NaPtIO₆ in P312 by ML-r²SCAN+SOC -> valence spin splitting 96.83 meV
Rb2KTlI4 in P2/m by ML-r²SCAN+SOC -> valence spin splitting 0.00 meV